Learned estimates of DFT results (not first-principles results)

| crystal | space group | functional | predicted band gap volume deformation potential [eV] |
|---|---|---|---|
| trigonal CuGaMo₂O₈ | P3̄m1, no. 164 | ML-r2SCAN+U | 2.20 |
| triclinic C₆H₈Ir₂O₆ | P1̄, no. 2 | ML-r2SCAN+rVV10 | 0.52 |